# Surrogate-model predictions for real and hypothetical materials (not first-principles results)

ML-r²SCAN+rVV10 gives Na₂RuCl₆ (C2/m) a predicted rate of change of the minimum vertical gap with the natural logarithm of volume of 0.51 eV.